Machine-learning estimates, not calculations

4H-SiC, (N_Si + Al_Si) complex / ML-hybrid DFT (HSE06) (remark: shallow levels aren't counted) / transition level ε(2-/-) measured from the VBM 2.96 eV
wurtzite AlN (space group P63mc), P on Al's site next to a vacancy of Al / ML-hybrid DFT (HSE06) (remark: shallow levels aren't counted) / transition level ε(+/2+) measured from the VBM 0.75 eV
HfO2 (space group Pca21), interstitial Be next to interstitial O / ML-hybrid DFT (HSE06) (remark: shallow levels aren't counted) / transition level ε(4-/2-) measured from the VBM 5.66 eV
diamond cubic Si, complex formed by vanadium in an interstitial position and vanadium in an interstitial position / ML-predicted hybrid DFT (HSE06) (remark: shallow levels aren't counted) / transition level ε(+/2+) measured from the VBM 0.42 eV
corundum (Al2O3), (Ta_Al + Sn_Al) complex / ML-hybrid DFT (HSE06) (remark: shallow levels aren't counted) / transition level ε(2+/3+) measured from the VBM 4.16 eV
monoclinic HfZrO4 (space group Pc, No. 7), (W_Hf + Fe_Zr) complex, alloy with ordered site occupancy / ML-hybrid DFT (HSE06) (remark: shallow levels aren't counted) / transition level ε(4-/3-) measured from the VBM 5.18 eV
wurtzite GaN (space group P6_3mc, No. 186), (Ga_i + Ge_Ga) complex / ML-estimated hybrid DFT (HSE06) (remark: shallow levels aren't counted) / transition level ε(0/2+) measured from the VBM 2.9 eV
m-ZrO2, (Cl_i + Ge_Zr) complex / estimated hybrid DFT (HSE06) (remark: shallow levels aren't counted) / transition level ε(-/0) measured from the VBM 3.58 eV
h-BN (space group P63/mmc), Si on B's site next to Ti on B's site / surrogate hybrid DFT (HSE06) (remark: shallow levels aren't counted) / transition level ε(2-/-) measured from the VBM 5.33 eV
anatase TiO2 (space group I41/amd), Cl on O's site next to a vacancy of Ti / surrogate hybrid DFT (HSE06) (remark: shallow levels aren't counted) / transition level ε(3+/5+) measured from the VBM 1.24 eV